Values estimated by a neural network.

Crystal  Method  Remark  Work of separation [J/m²]
Im-3m Na(100) on Pm-3m RbMnF3(100)  ML-r²SCAN+rVV10  this method failed a lab check  0.77
orthorhombic Cs2P3 (111) deposited on cubic Xe (100)  ML-r²SCAN+rVV10  this method failed a lab check  0.12
tetragonal AlInP2 (100) [zincblende (110)] deposited on orthorhombic Sr2Sn (001)  ML-r²SCAN+rVV10  this method failed a lab check  1.19
tetragonal MnF2 (101) deposited on tetragonal BaMoO4 (101), coincidence cell 3  ML-r²SCAN+rVV10  this method failed a lab check  0.61
tetragonal CuAl2 (110) deposited on rhombohedral KSmS2 (10-14)  ML-r²SCAN+rVV10  this method failed a lab check  0.77
hexagonal AuSn (10-11) deposited on tetragonal Mo3B2 (100)  ML-r²SCAN+rVV10  this method failed a lab check  3.41
tetragonal AlInAs2 (100) [zincblende (110)] deposited on cubic RbBr (100), coincidence cell 2  ML-r²SCAN+rVV10  this method failed a lab check  0.20
tetragonal AcOCl (001) deposited on orthorhombic PdP2O6 (210)  ML-r²SCAN+rVV10  this method failed a lab check  0.69
L12 NbRh3 (110) deposited on tetragonal BaTiO3 (110)  ML-r²SCAN+rVV10  this method failed a lab check  2.21
t-HfO2 (001) deposited on hexagonal AlN (10-10)  ML-r²SCAN+rVV10  this method failed a lab check  2.38
I4/mmm In(101) on P-1 HfZrO4(110) [baddeleyite (110)]  ML-r²SCAN+rVV10  this method failed a lab check  0.79
kesterite-type Cu2ZnGeTe4 (001) deposited on cubic RuS2 (100)  ML-r²SCAN+rVV10  this method failed a lab check  1.11
MgCu2-type YPt2 (100) deposited on orthorhombic CaTiO3 (010), coincidence cell 3  ML-r²SCAN+rVV10  this method failed a lab check  2.53
P-3m1 Sc2C(0001) on Fm-3m RbBr(100)  ML-r²SCAN+rVV10  this method failed a lab check  0.41
CuAu-I-type MnPt (110) deposited on matlockite-type CaHBr (001), coincidence cell 2  ML-r²SCAN+rVV10  this method failed a lab check  0.45
I-42m Ag2BaGeS4(001) on P63/mmc MoSe2(0001)  ML-r²SCAN+rVV10  this method failed a lab check  0.31